Predictions of a model fitted to DFT for possibly hypothetical materials (not calculations).

ML-DFT-r2SCAN run on (111) Ni8PtBe3Si4 surface [Pm-3m] finished: work function = 4.8 eV
ML-r²SCAN+rVV10 run on Al0.85Hf0.11Mg0.04O0.674N0.574 glass (remark: a learned potential made the glass) finished: Young's modulus = 186 GPa
ML-DFT-r2SCAN run on 49.3Ta2O5-28.4ZrO2-22.4MgO glass (mol%) (remark: a learned potential made the glass) finished: static dielectric constant = 19
ML-DFT-HSE06 run on FeAcCl4 [P-42c], Ni on Fe's site (remark: further charges may be stable) finished: transition level above valence band (0/-1) = 1.7 eV
ML-r²SCAN+rVV10 run on Fr2LiSbCl6 [Fm-3m] finished: hole mass = 1.7 m_e
ML-DFT-r2SCAN run on a-Al2O3–crystalline Os3Lu interface (remark: a learned potential made the glass; this method failed a lab check) finished: effective work function = 4.1 eV
ML-DFT-r2SCAN run on BiSb7S12 [C2/m] finished: bulk modulus = 22 GPa
ML-DFT-r2SCAN run on ErZn2PICl3 [R-3m] finished: electronic permittivity by r2SCAN = 4.2
ML-DFT-r2SCAN run on ZrNb12N [I4/mmm] finished: plasma frequency = 5.5 eV
ML-r²SCAN with HSE06 band edges run on YZn3/AlN (000-1) Schottky contact (remark: this method failed a lab check) finished: electron barrier = 2.6 eV
ML-DFT-r2SCAN run on BeTa2O6 [C2/m] finished: energy of formation = -3.0 eV/atom
ML-DFT-r2SCAN run on Mg3ScZn12Au16 [R-3m] finished: shear modulus = 24 GPa